Approximate values: calculated results with some random noise added.

When a Ni–Ga defect pair (Niᵢ–Ga_Si) in Si is treated with approximate HSE06, the binding energy (positive if they attract) (Fermi level at mid-gap) is about 0.18 eV.
The predicted binding energy (positive if they attract) (Si_Hf(-1) + v_O(0) → Si_Hf–v_O(-1)) for a vacancy–Si defect pair (Vac_O–Si_Hf) in monoclinic HfO₂, using approximate r²SCAN, is 0.78 eV.
With approximate PBE0, the binding energy (positive if they attract) (C_O(+3) + F_O(+1) → C_O–F_O(+4)) for a F–C defect pair (F_O–C_O) in alpha-Al₂O₃ (R-3c) (remark: C_O–F_O(+4) may not be converged) is -0.74 eV.
Question: For a H–F defect pair (Hᵢ–F_O) in wurtzite BeO (remark: some electrons of F_O–H_i(-4) may be the host's own; F_O–H_i(-4) may not be converged; some electrons of F_O(-3) may be the host's own), what is the binding energy (positive if they attract) (F_O(-3) + H_i(-1) → F_O–H_i(-4)) in approximate PBE0? Answer: about -0.37 eV.
The approximate HSE06 binding energy (positive if they attract) (N_O(+2) + Y_Ge(0) → N_O–Y_Ge(+2)) for an Y–N defect pair (Y_Ge–N_O) in α-quartz GeO₂ (P3₁21) (remark: N_O–Y_Ge can rearrange into a lower defect; the host may rearrange around N_O–Y_Ge(+2); the host may rearrange around N_O(+2); Y_Ge can rearrange into a lower defect) is 3.5 eV.
Q: What is the approximate HSE06 binding energy (positive if they attract) (Fermi level at the conduction band's bottom) for Ga on Si's site next to Te on Si's site in diamond cubic Si (Fd-3m)? A: 0.8 eV.
The approximate HSE06 data give the binding energy (positive if they attract) (Ge_Al(+1) + Hf_Al(+1) → Ge_Al–Hf_Al(+2)) for a Hf–Ge defect pair (Hf_Al–Ge_Al) in corundum (Al₂O₃) as -0.4 eV.
The binding energy (positive if they attract) (v_Ge(-1) + v_O(+2) → v_Ge–v_O(+1)) obtained with approximate r²SCAN for an oxygen–germanium divacancy (Vac_O–Vac_Ge) in rutile GeO₂ (P4₂/mnm) (remark: the host may rearrange around v_Ge–v_O(+1); v_Ge–v_O can rearrange into a lower defect; the host may rearrange around v_Ge(-1); v_Ge can rearrange into a lower defect) is about 2.67 eV.
Our approximate PBE0 estimate of the binding energy (positive if they attract) (S_O(+6) + Li_i(+1) → S_O–Li_i(+7)) for S on O's site next to interstitial Li in monoclinic HfO2 (P21/c) (remark: S_O–Li_i(+7) may not be converged; the host may rearrange around S_O–Li_i(+7); the host may rearrange around S_O(+6); S_O(+6) may not be converged; a level of S_O–Li_i may be missing) is -1.6 eV.
Note that the approximate HSE06 binding energy (positive if they attract) (v_W(-2) + H_i(0) → v_W–H_i(-2)) for a H–vacancy defect pair (Hᵢ–Vac_W) in 2H-WSe₂ is 1.87 eV.
For reference, the approximate r²SCAN binding energy (positive if they attract) (Hf_Zr(0) + O_i(-2) → Hf_Zr–O_i(-2)) for Hf on Zr's site next to interstitial O in monoclinic ZrO2 (P21/c) is -0.2 eV.
For a Ta–Ga defect pair (Ta_Sn–Ga_Sn) in rutile SnO₂, the binding energy (positive if they attract) (Fermi level at mid-gap) expected from approximate HSE06 is about 1.26 eV.
The approximate HSE06 functional places the binding energy (positive if they attract) (Fermi level at mid-gap) for Sc on Al's site next to Si on Al's site in wurtzite AlN (P63mc) at 0.2 eV.
For the binding energy (positive if they attract) (Ag_Si(0) + H_i(+1) → Ag_Si–H_i(+1)) for a H–Ag defect pair (Hᵢ–Ag_Si) in Si, the approximate HSE06 value is about 1.15 eV.
Within approximate PBE0, the binding energy (positive if they attract) (Sc_Hf(-1) + Ti_Hf(-1) → Sc_Hf–Ti_Hf(-2)) for Sc on Hf's site next to Ti on Hf's site in monoclinic HfO2 (P21/c) comes to about -0.12 eV.
